In2GeSe in I-42d, at 300 K by ML-r2SCAN+rVV10 => phonon thermal conductivity of the isotopically pure crystal 6 W/mK
PdBaBr2 in P-1 by ML-r2SCAN+rVV10 => mean κ_lat at room temperature with no phonon–isotope scattering (r2SCAN phonon BTE) 0.5 W/mK
BGaSe3 in P6_1, No. 169, temperature: 300 by ML-r2SCAN+rVV10 => mean κ_lat at room temperature with no phonon–isotope scattering (r2SCAN phonon BTE) 5 W/mK
KNaSmTaO5 in P4/nmm, No. 129, evaluated at temperature T = 300 K by ML-r2SCAN => phonon thermal conductivity of the isotopically pure crystal 2.7 W/mK
Ca2Mn3SnGeO11 in P4_2nm, No. 102, evaluated at temperature T = 300 K by ML-r2SCAN+U => phonon thermal conductivity of the isotopically pure crystal 5 W/mK
Cs2KSb3O6 in Pbcm, No. 57, evaluated at temperature T = 300 K by ML-r2SCAN => phonon thermal conductivity of the isotopically pure crystal 0.9 W/mK
gallium vanadium oxide Ga2V3O8 in P1, No. 1, evaluated at temperature T = 300 K by ML-r2SCAN => phonon thermal conductivity of the isotopically pure crystal 12 W/mK
Sr2LaSbO6 in F-43m, No. 216 by ML-r2SCAN => mean κ_lat at room temperature with no phonon–isotope scattering (r2SCAN phonon BTE) 1.9 W/mK
Ga4W3S12 in P21 by ML-r2SCAN+D4 => mean κ_lat at room temperature with no phonon–isotope scattering (r2SCAN phonon BTE) 14 W/mK
Fe2(SeO3)3 in P6_3/m, No. 176, evaluated at temperature T = 300 K by ML-r2SCAN+U => phonon thermal conductivity of the isotopically pure crystal 2.8 W/mK
SrAu2SnS4 in C2221, at 300 K by ML-r2SCAN+rVV10 => phonon thermal conductivity of the isotopically pure crystal 1.1 W/mK
cubic Ca2Ge, temperature: 300 by ML-r2SCAN => mean κ_lat at room temperature with no phonon–isotope scattering (r2SCAN phonon BTE) 7 W/mK
rubidium vanadium oxide RbVO3 in Pbcm, No. 57, evaluated at temperature T = 300 K by ML-r2SCAN => phonon thermal conductivity of the isotopically pure crystal 1.1 W/mK
silver bismuth scandium sulfide Ag2BiScS4 in P2/m, No. 10, evaluated at temperature T = 300 K by ML-r2SCAN+rVV10 => phonon thermal conductivity of the isotopically pure crystal 1.0 W/mK
Hf2Rh2SbAs in Pm, at 300 K by ML-r2SCAN => phonon thermal conductivity of the isotopically pure crystal 13 W/mK
scandium niobium oxide ScNbO4 in I-4m2, No. 119, temperature: 300 by ML-r2SCAN => mean κ_lat at room temperature with no phonon–isotope scattering (r2SCAN phonon BTE) 11 W/mK